Surrogate-model predictions

At the surrogate r2SCAN+rVV10 level, a film of monoclinic CoGe (110) on cubic TiN (100) shows a work of separation W_sep of 2.43 J/m2.